At the ML-r2SCAN with HSE06 band edges level, Tl(Al) in AlTlP2 (R3m) (defect formation energy minimized over growth conditions) (remark: further charges may be stable) shows a defect formation energy E^f for a mid-gap Fermi level of 0.19 eV.
According to ML-r2SCAN+U+rVV10, CrAgF6 (P-1) has a CBM effective mass of 5.6 mₑ.
At the ML-HSE06 level, Au2CdGeAs4 (C2/c) shows an estimated band gap Eg of 0.00 eV.
According to ML-r2SCAN+rVV10, amorphous Ti36Fe28Nb18Ta18 oxide (remark: a learned potential made the glass) has a ΔEf of -2.90 eV/atom.
According to ML-HSE06, AuYb3O6 (P-1) has an electronic part of the relative permittivity (εel) of 4.39.
At the ML-HSE06 level, the (001) surface of Ba3AlAs3 (Cmce) (from the bulk band edges) shows a valence band maximum below the vacuum level of 3.19 eV.
According to ML-r2SCAN+rVV10 with HSE06 band edges, the t-HfO2(100)/tetragonal CuInSe2(110) heterojunction has a valence-band edge of the film above that of the substrate of -3.14 eV.
According to ML-r2SCAN+rVV10, the (001) surface of Ca3Au2Sb2 (C2/m) has a surface energy σ of 0.72 J/m^2.
According to ML-r2SCAN+D3, a-Si23Bi11Ge22Se27S17 (remark: a learned potential made the glass) has an estimated band gap excluding tail states of 1.54 eV.
According to ML-r2SCAN+rVV10, CuZn(110)/baddeleyite-structured ZrO2(001) (remark: this method failed a lab check) has a work of separation of 0.96 J/m^2.
At the ML-r2SCAN+rVV10 level, the NiSe3 bilayer (remark: this method failed a lab check) shows a work of separation of 0.446 J/m^2.
According to ML-r2SCAN with HSE06's shift, amorphous 81TeO2-19La2O3 (mol%) (remark: a learned potential made the glass; this method failed a lab check) has an estimated Tauc gap of 3.78 eV.
At the ML-r²SCAN level, the (021) face of NiCa4O5 (Pmmn) shows a CO adsorption energy (r2SCAN) of -0.78 eV.
At the ML-r2SCAN with HSE06 band edges level, V(Ag) in Ga3AgSb2Se2 (P-4m2) (defect formation energy minimized over growth conditions) (remark: further charges may be stable) shows a defect formation energy E^f for a mid-gap Fermi level of 0.22 eV.
At the ML-r²SCAN level, Ge4BC3 (P2/m) shows a ΔHf of 0.12 eV/atom.
According to an ML model of a dielectric-dependent hybrid with spin–orbit coupling, the KNbO3/PbHfO3 heterojunction, (001) orientation, at the in-plane lattice constant of SrTiO3 (remark: this method failed a lab check) has a conduction-band edge of the second layer above that of the first layer of 0.96 eV.
According to ML-r²SCAN, the a-SiO2/a-HfO2 interface with In–Th oxide interlayer (cation ratio 50:50) (remark: a learned potential made the glass; this method failed a lab check; the HfO2 is largely crystalline) has a Vth shift of -0.214 V.
At the ML-r²SCAN level, Ti3Mg2Li2N6 (R-3m) shows an estimated band gap Eg of 0.78 eV.
At the ML-r2SCAN+U level, Mn8Ba8O23 (Cm) shows a valence-band hole effective mass of 21.5 mₑ.
According to ML-r²SCAN, Pu9Ga7Pd (P1) has a plasma frequency of 1.24 eV.
According to ML-r²SCAN, a-HfO2 with a crystalline MoZr metal gate (remark: a learned potential made the glass) has a work of adhesion Wad for rigid separation of 3.47 J/m^2.
According to ML-r²SCAN, the (110) surface of TiTaN2 (P4/mmm) has a work function of 2.80 eV.
At the ML-r²SCAN level, the (0001) face of SnIn3Sr (P-62m) shows a work function of 3.69 eV.
According to ML-r²SCAN, Ni49Ti51 metallic glass (remark: a learned potential made the glass) has a ΔEf of -0.28 eV/atom.
According to ML-HSE06, Ti2Cu2GeO8 (C2/m) has an estimated band gap Eg of 3.49 eV.
According to ML-r²SCAN, OsEr4Br4 (C2/c) has an ε∞ (r2SCAN) of 7.51.
At the ML-r2SCAN+rVV10 level, Fm-3m Cu(100) on P63/mmc AgGaO2(10-10) (remark: this method failed a lab check) shows a work of separation of 1.51 J/m^2.
According to ML-r2SCAN+rVV10, Fm-3m SrF2(110) on Fm-3m YSe(100) (remark: this method failed a lab check) has a work of separation of 0.78 J/m^2.
At the ML-r²SCAN level, Sr2Th9Al21Ge3SbPd10 (R3m) shows a plasma frequency of 2.29 eV.
According to ML-r2SCAN+rVV10 with HSE06 band edges, Pm-3m HoMg(110) on P2/c ScNbO4(110) (remark: this method failed a lab check; 4f levels left out) has an electron barrier height of 0.55 eV.
According to ML-r2SCAN+rVV10, amorphous Hf89Te7Ge4 oxide (remark: a learned potential made the glass) has a dens. of 8.94 g/cm³.
At the ML-r2SCAN+D4 level, Al2Hf2C (P-3m1) shows a bulk modulus of 128 GPa.